Estimates, from a fitted model

Columns: ML-estimated highest phonon frequency [cm⁻¹]; ML-estimated melting point [K]
AsO₄Sc, 914 1714
AgAl(SO4)2, 1306 924
As₂CaCs₂O₇, 906 1284
Li9SiAs3O14, 1015 1307
AuCSe, 1098 806
FSbZr, 345 1439
Rb2Ca2C3O9, 1447 1209
Gd₃Te₄, 161 1850
BaMg₂N₂, 510 1592
K2Zr2Si2Mo2O15, 1086 1521
Ag₆CoCuO₆Sr, 583 1147
GeN, 772 1425
Ce₂MnNiO₆, 620 1886
Cl₁₅Cs₇ITl₃, 253 684
GeLu, 202 1990
BaV₂, 277 1199
GaAs0.48P0.52, 365 1475
AgFe₂KSe₄, 281 1011
Ge₃Se₉TaTl, 330 961
Cl₃N, 995 192
Br₄O₂Re₆, 580 1322
Al₀.₀₉Ga₀.₉₁As, 349 1395
NdB4Rh3O12, 1278 1594
Mn₃O₈Zn₂, 668 1626
K₄P₂Ta, 382 1040
BaCl₃Co (Pnma), 289 1006
Cr₂K₃LiO₈, 965 989
Al₃Na₂O₈, 903 1273
BMnO₃, 1259 1542
Rh₃Y, 237 1868
RbCoSO4F, 1202 982
GeRu₄S₁₆Y₄, 435 1474